# Neural-network predictions (not first-principles results)

ML-r2SCAN run on ordered PdIn₀.₅Al₀.₅ [P2₁/m], neutral In vacancy, In-rich finished: formation energy = 1.8 eV
ML-HSE06 run on dicalcium aluminate [Fmmm], neutral O vacancy, O-rich finished: formation energy = 6.4 eV